cubic F6MgSn(331) surface in Fm-3m, from the bulk band edges by ML-HSE06 => VBM depth below vacuum 12.06 eV
trigonal GaNbO4(01-11) surface in P3121, from the bulk band edges by ML-r²SCAN => VBM depth below vacuum 8.63 eV
Ca2TiO4 in Fd-3m, (110) surface, from the bulk band edges by ML-r²SCAN+U => VBM depth below vacuum 5.36 eV
triclinic GeSc2Te4(0001) surface in P-1, from the bulk band edges by ML-r²SCAN => VBM depth below vacuum 4.97 eV
C4H4BrKN2O3 in P21/c, (111) surface, from the bulk band edges by ML-r²SCAN+rVV10 => VBM depth below vacuum 6.23 eV
orthorhombic Ba2Se5SrZn2(011) surface in Imm2, from the bulk band edges by ML-r²SCAN+rVV10 => VBM depth below vacuum 4.98 eV
monoclinic Cu2S7Th3(100) surface in P21/c, from the bulk band edges by ML-r²SCAN+rVV10 => VBM depth below vacuum 5.43 eV
hexagonal AsMg3P2Y(0001) surface in P63/mmc, from the bulk band edges by ML-HSE06 => VBM depth below vacuum 3.68 eV
rhombohedral Al24In8P31Sb(10-14) surface in R3m, from the bulk band edges by ML-r²SCAN => VBM depth below vacuum 5.53 eV
monoclinic Al2CaMnO6(001) surface in P21, from the bulk band edges by ML-HSE06 => VBM depth below vacuum 7.39 eV
trigonal GdIn13Se21(0001) surface in P3, from the bulk band edges by ML-HSE06 => VBM depth below vacuum 6.44 eV
Ca3AsN in C2/m, (100) surface, from the bulk band edges by ML-r²SCAN+rVV10 => VBM depth below vacuum 2.31 eV